Machine-learning estimates for real and hypothetical materials (not first-principles results):

UThC2 (Pnma, #62)
functional: ML-r2SCAN meta-GGA
universal anisotropy: 0.120

LaHf3Sc9Ti3Mn6Nb2 (P2/m, #10)
functional: ML-r2SCAN meta-GGA
universal anisotropy: 0.43

Si7SnC8 (R3m, #160)
functional: ML-r2SCAN+rVV10
universal anisotropy: 0.165

Ca2Ti6In16Ir9 (Immm, #71)
functional: ML-r2SCAN meta-GGA
universal anisotropy: 0.245

Rh2B (P21/c)
functional: ML-r2SCAN meta-GGA
universal anisotropy: 1.16

CaZrRh4 (F-43m, #216)
functional: ML-r2SCAN meta-GGA
universal anisotropy: 0.36

BaScAlSi2 (I-4m2, #119)
functional: ML-r2SCAN meta-GGA
universal anisotropy: 0.33

Sc5ZrRu4 (P4/mmm, #123)
functional: ML-r2SCAN meta-GGA
universal anisotropy: 0.67